Crystal & Space group & Method & Result \\
\hline
SnAuAs & C2, No. 5 & ML-r²SCAN+rVV10 & bulk elastic modulus 69 GPa \\
WU$_{2}$O$_{9}$ & P2$_{1}$/c, No. 14 & ML-r²SCAN+U & ε$_{inf}$ 4.45 \\